ML estimates for known or invented materials (not simulated directly).

We ran ML-r²SCAN with HSE06 band edges on the point defect Si(B) in BAs (boron arsenide) (F-43m) (at the defect's most favorable μ limit) (remark: further charges may be stable) and found that its formation energy (E_F = E_g/2) is 1.81 eV.
When gallium-selenium-sulfur glass (23 at.% Ga, 59 at.% Se and 18 at.% S) is calculated with ML-r²SCAN+rVV10 (remark: a learned potential made the glass), the ΔE_form is -0.29 eV per atom.
We ran ML-DFT (r2SCAN) on La₅Ru₂In (I4/mcm) and found that its formation energy per atom is -0.39 eV per atom.
We ran ML-r²SCAN+rVV10 on BL HgBi₂S₄ (remark: this method failed a lab check) and found that its work of adhesion is 0.501 J/m2.